Neural-network predictions for materials that may not exist (not simulated directly)

| Crystal | Space group | Case | Method | Remark | Result |
|---|---|---|---|---|---|
| Li3Cd2(PO4)F4 | I-4 | (112) surface plane | ML-DFT (r2SCAN) | - | surface energy 0.56 J/m2 |
| Si7H8O3Se | P212121 | - | ML-r²SCAN+rVV10 | - | hole mass 3.23 m_e |
| Ca3Si2P4 | P21/c | - | ML-r²SCAN+rVV10 | - | mean lattice thermal conductivity with one isotope of each element at 300 K by the Boltzmann equation in r2SCAN 7.2 W/(m K) |
| monolayer ZrNCl on CuZn(110) | - | - | ML-r²SCAN+rVV10 | - | unrelaxed work of separation 0.28 J/m² |
| a-Sc0.8Al0.2O1.5/SiGe heterojunction | - | - | ML-r²SCAN with hybrid band edges | a learned potential made the glass; this method failed a lab check | electron barrier 2.16 eV |
| S69Te18Al13 glass | - | - | ML-r²SCAN+rVV10 | a learned potential made the glass | density 3.04 g/cm³ |
| Co2MnSn(110) (Fm-3m)/Sc4C3(110) (I-43d) stack | - | - | ML-r²SCAN+rVV10 with HSE06 band edges | this method failed a lab check | electron barrier 0.84 eV |
| ZnGeP2(100) (I-42d)/CuAlO2(11-20) (P63/mmc) | - | - | ML-r²SCAN+rVV10 with HSE06 band edges | - | valence offset (film less substrate) 0.82 eV |
| NbAs2(10-1) (C2/m)/Ga4GeO8(20-1) (C2/m) stack | - | - | ML-r²SCAN+rVV10 with HSE06 band edges | this method failed a lab check | electron barrier 0.11 eV |
| LaNbSn2 | Pna21 | - | ML-DFT (r2SCAN) | - | bulk modulus 78 GPa |
| Zn9Si8Hg3Se8S12 | P-1 | at T = 300 K | ML-r²SCAN+rVV10 | - | isotopically pure lattice thermal conductivity 1.74 W/(m K) |
| RbBaLuTeO6 | F-43m | - | ML-hybrid DFT (HSE06) | - | estimated band gap 4.61 eV |
| Na(110) on Ta2O5(110) (B-type pentoxide structure) | - | - | ML-r²SCAN+rVV10 with HSE06 band edges | - | electron barrier 0.60 eV |
| LuRhO3 | Pca21 | (110) surface plane | ML-DFT (r2SCAN) | - | ionization energy 4.33 eV |
| Sc2O3/SiO2-doped TiO2 glass (9.9 mol% Sc2O3 and 8.8 mol% SiO2) | - | - | ML-hybrid DFT (HSE06) | a learned potential made the glass | estimated gap with tail states 3.98 eV |
| FeAsO4 (ferric arsenate) | I-4 | - | ML-DFT (r2SCAN) | - | static permittivity 5.63 |
| Al3AsP3H3 | Cmc21 | - | ML-HSEsol | - | electronic permittivity 6.14 |
| ZnSiAs2(100) (I-42d)/La2O2Te(101) (I4/mmm), lattice match 2 | - | - | ML-r²SCAN+rVV10 with HSE06 band edges | - | valence offset (film less substrate) -0.50 eV |
| Nb6IrSn | Pm-3 | (210) surface plane | ML-DFT (r2SCAN) | - | work function 4.13 eV |
| W2O3(TaO4)2 | Pnma | - | ML-DFT (r2SCAN) | - | static permittivity 38.4 |
| monolayer antimonene on IrO2(110) | - | - | ML-r²SCAN+rVV10 with HSE06 band edges | this method failed a lab check | electron barrier 0.81 eV |
| Al3SiSn2BiO13 | Pm | - | ML-DFT (r2SCAN) | without LO-TO splitting | top optical phonon 893 cm-1 |
| Pr8Mg3CrNi4O24 | P21/m | - | ML-DFT (r2SCAN) | - | mean electron mass 2.9 m_e |
| HfO2-TiO2-BaO-La2O3 glass (23.2 mol% TiO2, 12.6 mol% BaO and 5.3 mol% La2O3, balance HfO2) | - | - | ML-DFT (r2SCAN) | a learned potential made the glass | static dielectric constant 19.4 |
| Pa2AsAl3 | R-3m | (0001) surface plane | ML-DFT (r2SCAN) | - | work function 3.55 eV |
| Sc4Se5S | C2/m | (201) surface plane | ML-r²SCAN+rVV10 | - | surface energy 0.56 J/m2 |
| C16H12K2O6 | P21/c | - | ML-hybrid DFT (HSE06) | - | estimated band gap 4.53 eV |
| CaRhPt2B | P4/mmm | - | ML-DFT (r2SCAN) | - | plasma frequency 2.13 eV |
| BiSb3O9 | P21/m | C on Sb's site | ML-r²SCAN with HSE06 band edges | further charges may be stable | transition level above valence band (0/-1) 1.17 eV |
| Y6Co2Cu | Amm2 | - | ML-DFT (r2SCAN) | - | estimated band gap 0.00 eV |
| Mn2MoRu | Fm-3m | - | ML-DFT (r2SCAN) | - | shear modulus 85 GPa |
| Ti2Si2Rh2GaAl | P-4m2 | - | ML-DFT (r2SCAN) | - | bulk modulus 173 GPa |